# Values estimated by a neural network for real and hypothetical materials (not calculations)

ML-r²SCAN+rVV10 gives Fm-3m AgBr(100) on Pm-3m BaZrO3(110) (remark: this method failed a lab check) a work of separation (WoS) of 0.91 J m⁻². ML-r²SCAN+rVV10 gives Fm-3m Rh(110) on Pm-3m ErMg(110), fit 3 (remark: this method failed a lab check) a work of separation (WoS) of 4.67 J m⁻². ML-r²SCAN+rVV10 gives a cubic LiCl(100)/hexagonal BaNiO₃(112̄0) stack (remark: this method failed a lab check) a work of separation (WoS) of 0.64 J m⁻². ML-r²SCAN+rVV10 gives a fluorite-type PtIn₂(111)/trigonal Sm₂O₂Se(011̄1) stack (remark: this method failed a lab check) a work of separation (WoS) of 0.69 J m⁻². ML-r²SCAN+rVV10 gives P4/nmm InBi(001) on Im-3m W(110), fit 3 (remark: this method failed a lab check) a work of separation (WoS) of 2.07 J m⁻². ML-r²SCAN+rVV10 predicts that a fcc Ag(111)/tetragonal MnPd(110) stack (remark: this method failed a lab check) has a work of separation (WoS) of 2.47 J m⁻². ML-r²SCAN+rVV10 gives a cubic SrSe(100)/fcc Au(100) stack, coincidence cell 4 (remark: this method failed a lab check) a work of separation (WoS) of 1.04 J m⁻². ML-r²SCAN+rVV10 predicts that P63/m Si3N4(10-10) on P-421m BaSe3(100) (remark: this method failed a lab check) has a work of separation (WoS) of 1.22 J m⁻².